Machine-learning estimates, not calculations

P42/mnm ZnF2(100) on Im-3 CoSb3(110) was studied in ML-estimated r²SCAN+rVV10, where its work of separation (WoS) equals 0.59 J m-2. Within ML-estimated r²SCAN+rVV10, P6222 NbGe2(0001) on Pm-3m SmRh(110) is found to have a work of separation (WoS) of 2.94 J m-2. the hexagonal Tc(0001)/CsCl-type TmTl(111) interface was studied in ML-estimated r²SCAN+rVV10, where its work of separation (WoS) equals 3.03 J m-2. Within ML-estimated r²SCAN+rVV10, the ferroelectric orthorhombic ZrO₂(110)/trigonal GaAsO₄(011̄2) interface is found to have a work of separation (WoS) of 1.35 J m-2. the anti-ThCr2Si2-type Gd₂BiO₂(001)/rock-salt InTe(100) interface was studied in ML-estimated r²SCAN+rVV10, where its work of separation (WoS) equals 1.83 J m-2. Within ML-estimated r²SCAN+rVV10, the fcc Rh(111)/cubic SrHg(111) interface is found to have a work of separation (WoS) of 2.56 J m-2. P63/mcm Ta5N6(0001) on C2/m MgV2O6(10-1) was studied in ML-estimated r²SCAN+rVV10 (remark: this method failed a lab check: work of separation), where its work of separation (WoS) equals 2.76 J m-2. the tetragonal Pd₄S(100)/hexagonal Ru(101̄0) interface was studied in ML-estimated r²SCAN+rVV10, where its work of separation (WoS) equals 4.1 J m-2. Within ML-estimated r²SCAN+rVV10, a Hf(0001)/Ta-ended TaB₂(0001) stack (remark: this method has passed no lab check, and failed one on pairs that react) is found to have an interfacial cleavage energy of 4.8 J m-2. Within ML-estimated r²SCAN+rVV10, the tetragonal Mo₅Si₃(100)/fcc Pt(100) interface is found to have a work of separation (WoS) of 5.19 J m-2. the cubic ErSb(100)/TiSi₂(010) (Cmcm) interface was studied in ML-estimated r²SCAN+rVV10, where its work of separation (WoS) equals 1.86 J m-2. the β-WP₂(010)/rhombohedral NiTiO₃(101̄1) interface was studied in ML-estimated r²SCAN+rVV10 (remark: this method failed a lab check: work of separation), where its work of separation (WoS) equals 1.27 J m-2.